Surrogate-model predictions

| crystal | space group | case | theory | result |
|---|---|---|---|---|
| anatase TiO2 | I41/amd | Mo on Ti's site next to Si on Ti's site | ML-estimated DFT-HSE06 | binding energy of the complex (positive means attraction) for Mo<sub>Ti</sub>[2+] + Si<sub>Ti</sub>[0] -> (Mo<sub>Ti</sub>-Si<sub>Ti</sub>)[2+] 0.21 eV |
| β-Ga2O3 | C2/m | Si on Ga's site next to interstitial Cu | ML-estimated DFT-HSE06 | binding energy of the complex (positive means attraction) for E<sub>F</sub> = E<sub>v</sub> + E<sub>g</sub>/2 -0.27 eV |